# Learned estimates of DFT results for known or invented materials

When Ni vacancy diffusion in rhombohedral Ni4O6Pt (space group R-3c, #167) (ion charge: 2, path: the easiest) is calculated with ML-r²SCAN on a learned potential's paths, the migration energy barrier is 1.1 eV.
We ran ML-r²SCAN+rVV10 on a learned potential's paths on Te diffusing interstitially in cubic ordered Cd0.75Zn0.25Te (space group P-43m, #215) (path: the easiest) and found that its migration energy barrier is 0.2 eV.
When O vacancy diffusion in triclinic C34H20N2O8 (space group P-1, #2) (ion charge: -2, path: the easiest) is calculated with ML-r²SCAN on a learned potential's paths, the migration energy barrier is 1.0 eV.
When C vacancy diffusion in tetragonal CFe2MnSc (space group P4/mmm, #123) (path: the easiest) is calculated with ML-r²SCAN on a learned potential's paths, the migration energy barrier is 2.5 eV.
We ran ML-r²SCAN on a learned potential's paths on Cu diffusing interstitially in cubic Cr4CuGeTe8 (space group F-43m, #216) (path: the easiest) and found that its migration energy barrier is 0.3 eV.
We ran ML-r²SCAN on a learned potential's paths on C diffusing interstitially in orthorhombic CTi (space group Cmcm, #63) (path: the easiest) and found that its migration energy barrier is 0.7 eV.
When N vacancy diffusion in tetragonal Mn6N2NiPd (space group P4/mmm, #123) (path: the easiest) is calculated with ML-r²SCAN on a learned potential's paths, the migration energy barrier is 2.1 eV.
When Se vacancy diffusion in orthorhombic Ge7NbSe11Ti3 (space group Amm2, #38) (path: the easiest) is calculated with ML-r²SCAN+rVV10 on a learned potential's paths, the migration energy barrier is 1.3 eV.
We ran ML-r²SCAN on a learned potential's paths on O vacancy diffusion in monoclinic O5V2 (space group C2/m, #12) (ion charge: -2, path: the easiest) and found that its migration energy barrier is 0.7 eV.
We ran ML-r²SCAN+U on a learned potential's paths on Te vacancy diffusion in orthorhombic Al2CaTe4 (space group Imma, #74) (ion charge: -2, path: the easiest) and found that its migration energy barrier is 0.9 eV.
When C vacancy diffusion in cubic CGaRu3 (space group Pm-3m, #221) (path: the easiest) is calculated with ML-r²SCAN on a learned potential's paths, the migration energy barrier is 2.9 eV.
When Mg vacancy diffusion in triclinic MgO5Zr2 (space group P-1, #2) (ion charge: 2, path: the easiest) is calculated with ML-HSE06 on a learned potential's paths, the migration energy barrier is 1.9 eV.